Estimates for ideal, clean interfaces

Calculations on a Pnma FeB (210)/P4/nmm ZrS (001) junction with estimated r2SCAN+rVV10 yield a work per unit area to separate the interface into two free surfaces of 1.58 J m-2.
With estimated r2SCAN+rVV10, we obtain for Fm-3m InTe(111) on Cmc21 K2Se3(110) (remark: this method failed a lab check: work of separation) a work per unit area to separate the interface into two free surfaces of 0.56 J m-2.
Calculations on P63mc MoN(10-11) on Pnma Ir3Si4(100) with estimated r2SCAN+rVV10 yield a work per unit area to separate the interface into two free surfaces of 3.32 J m-2.
With estimated r2SCAN+rVV10, we obtain for a Pna21 ZnCl2 (010)/I4/mmm Bi2O2Se (101) junction a work per unit area to separate the interface into two free surfaces of 0.56 J m-2.